To the reader: each result here is what a machine-learned model estimates the named functional would give, not a calculation or measurement. Some random noise has been added.

The Eb (neutral defects, energy cost of separating the pair) obtained with ML-predicted HSE06 for Si_{O}–Ti_{Y} in cubic yttrium oxide (Ia-3) is 4.1 eV.
This section concerns a defect pair of cobalt at the germanium position and sulfur at the oxygen position in rutile GeO2, whose E_b (neutral pair from neutral constituents, > 0 is attractive) in ML-predicted HSE06 is about 1.6 eV.
Estimated binding energy of the complex (neutral pair from neutral constituents, isolated defects minus complex) for interstitial S next to interstitial vanadium in 2H-WSe2 (P63/mmc) (ML-predicted HSE06): 2.3 eV.
Entry for N on C's site next to interstitial Sc in 3C-SiC (F-43m): ML-predicted HSE06 binding energy for neutral defects (energy cost of separating the pair) = about 1.1 eV.
The ML-predicted HSE06 number for the pair binding energy for neutral pair from neutral constituents (positive means attraction) of the O_i–P_S center in molybdenite (molybdenum disulphide) (No. 194) is 1.4 eV.
With exchange and correlation described by ML-predicted HSE06, the E_bind for neutral defects (energy released on pairing) for interstitial Co next to interstitial vanadium in bixbyite In2O3 (Ia-3) is 1.59 eV.
With the ML-predicted HSE06 functional, the binding energy (positive if they attract) (between neutral defects) for H on N's site next to interstitial Mo in wurtzite AlN (P63mc) works out to 4.2 eV.
Density functional theory with ML-predicted HSE06 puts the binding energy (energy cost of separating the pair) for neutral defects for the copper–copper complex (Cu<sub>i</sub>–Cu<sub>i</sub>) in 2H-MoS<sub>2</sub> (P6<sub>3</sub>/mmc) at 0.30 eV.
For the binding energy for neutral pair from neutral constituents (energy released on pairing) of the complex formed by interstitial Zn and Cl on the O site (Zn<sub>i</sub>–Cl<sub>O</sub>) in α-quartz GeO<sub>2</sub>, ML-predicted HSE06 yields -0.3 eV.
The predicted E_bind for neutral pair from neutral constituents (positive if bound) for interstitial Li next to interstitial Pd in zinc-blende AlAs (F-43m), using ML-predicted HSE06, is 0.69 eV.
Method: ML-predicted HSE06; property: binding energy E_b for neutral defects (isolated defects minus complex); structure: substitutional Au on the Zr site paired with substitutional S on the O site in monoclinic HfO4Zr (Pc, ordered alloy); value: about 1.41 eV.
Evaluating the pair binding energy (positive = bound) for neutral defects for a nearest-neighbor S_{i}–Mg_{Ga} pair in zinc blende GaP with ML-predicted HSE06 gives 0.9 eV.
Entry for the O vacancy paired with interstitial Hf in cuprite cuprous oxide: ML-predicted HSE06 E_bind for neutral pair from neutral constituents (energy cost of separating the pair) = 0.8 eV.
At the ML-predicted HSE06 level, the association energy (neutral pair from neutral constituents, energy cost of separating the pair) for a Nb–Pt defect pair (Nb(In)–Pt(In)) in InGaZnO4 (#10, ordered alloy structure) is about 0.21 eV.
For the vacancy–P complex (V_{B}–P_{N}) in hexagonal BN, ML-predicted HSE06 gives the complex binding energy (energy cost of separating the pair) for neutral pair from neutral constituents as about 6.58 eV.
[ML-predicted HSE06] The binding energy of the complex (neutral pair from neutral constituents, energy cost of separating the pair) for the complex formed by a F dopant on a S site and interstitial Au in 2H-tungsten disulfide (P6<sub>3</sub>/mmc, hexagonal) is 0.70 eV.
For an O–S defect pair (OP–SP) in zinc-blende gallium(III) phosphide, we find the ML-predicted HSE06 binding energy Eb for neutral defects (isolated defects minus complex) to be about 0.55 eV.
Q: What is the ML-predicted HSE06 association energy (neutral pair from neutral constituents, positive means attraction) for a defect pair of a S-for-O substitution and an interstitial Cl atom in zircon-type HfSiO₄? A: 0.9 eV.
